Learned estimates of DFT results for possibly hypothetical materials

Compound & Space group & Method & Result \\
\hline
N$_{2}$O$_{4}$ & P2$_{1}$/c & ML-r2SCAN+rVV10 & minimum lattice thermal conductivity κ$_{min}$ 0.734 W m⁻¹ K⁻¹ \\
Ag$_{2}$BaGeS$_{4}$(001)/CdCN$_{2}$(11$\bar{2}$0), fit 3 & - & ML-r2SCAN+rVV10 & interface dipole Δ 0.38 eV \\
SrCuPSe$_{4}$ & I$\bar{4}$ & ML-r2SCAN+rVV10 and r2SCAN & Fröhlich coupling constant α for electrons 2.34 \\
GaPd7Te2 & I4/mmm & ML-r2SCAN & stiffness coefficient c$_{44}$ 47.9 GPa \\
MnNiRh2 & Pmmn & ML-r2SCAN & ΔH$_{f}$ (incl. SOC) -0.17 eV atom⁻¹ \\
Bi$_{5}$Zn$_{2}$ & C2/c & ML-r2SCAN & cohesive energy E$_{c}$ 1.98 eV atom⁻¹ \\
NiMoO$_{4}$ & C2/c & ML-r2SCAN+U & width of the largest phonon bandgap 106 1/cm \\
Sr$_{2}$CaBiN & P4/mmm & ML-r2SCAN+rVV10 & hole effective mass in the ab plane 0.289 m₀ \\
AlVBr8 & Cmcm & ML-r2SCAN+rVV10 & hole effective mass along the c axis 2.26 m₀ \\
La2IrPd2 & C2/m & ML-r2SCAN & product of resistivity and mean free path 24.7 ×10⁻¹⁶ Ω m² \\
Sr$_{10}$(AsSe$_{4}$)$_{6}$S & P$\bar{3}$c1 & ML-r2SCAN & longitudinal sound velocity v$_{L}$ 3.23 km s⁻¹ \\
Zr$_{2}$GaC & R3m & ML-r2SCAN & ρ$_{calc}$ 6.41 g/cc \\
CrAlIr6 & R-3m & ML-r2SCAN & fraction of incident sunlight absorbed by an opaque specimen 31.9 % \\
InMoO$_{3}$ & R$\bar{3}$ & ML-r2SCAN & predicted rate of change of the minimum vertical gap with the natural logarithm of volume -4.26 eV \\
Gd$_{3}$Ti$_{4}$PdAu$_{4}$ & P4/mmm & ML-r2SCAN & imaginary dielectric function ε$_{2}$ (interband only) at 5 eV 7.82 \\
YIr$_{2}$SnBe & Cmmm & ML-r2SCAN & minimum reflectance of the dip 44.6 % \\